Within ML-DFT-r2SCAN, Nd5NS4 (P2_1/m) is found to have a ΔEf of -2.15 eV per atom.
Co2HgS4 (Fd-3m) was studied in ML-DD-r²SCANH with spin-orbit coupling, where its estimated energy band gap equals 1.25 eV.
Within ML-DFT-r2SCAN, W2Mo2BaN6 (Pmm2) is found to have a shear modulus of 94 GPa.
Ir4Ni4Zn6MgDy (Pmm2) was studied in ML-DFT-r2SCAN, where its plasma frequency equals 3.72 eV.